Q: What does ML-r²SCAN+rVV10 give for Fr₂CaI₄ (I4/mmm)?
A: The electron band mass is 0.39 mₑ.